The ML-estimated E_g characteristic of rubidium tetrachloropalladate is 1.82 electronvolts.
Summary
InSi3Ag3O9
ML-estimated band gap: 3.34 electronvolts
ML-estimated band gap of P3S4 at 300 K: 3.27 eV
At 300 K, Ca0.89Mn0.11HfN2 (space group Pna21) has an ML-estimated band gap of 0.03 electron volts.
Per our discussion, CdCl2FeH5NO2 has an ML-estimated band gap of 2.4 eV.
The ML-estimated band gap characteristic of La4S3I3N is 3.0 eV.
Bi2Te0.38Se2.62 sample notes — ML-estimated band gap should be 0.43 eV.
For Cs0.95Rb0.05Te2O6, the room-temperature ML-estimated band-gap energy is 1.55 eV.